Estimates from a network trained on simulations for possibly hypothetical materials (not first-principles results)

When amorphous Al63B29Ti8 oxide is calculated with ML-r2SCAN with HSE06's shift (remark: a learned potential made the glass; this method failed a lab check), the predicted Eg (Tauc) is 4.3 eV.
We ran ML-HSE06 + spin-orbit coupling on the interface of ZnSe0.75Te0.25 with In0.125Ga0.875As (substrate: Ge(110)) (remark: this method failed a lab check) and found that its VBM of the first layer relative to the second layer is -0.5 eV.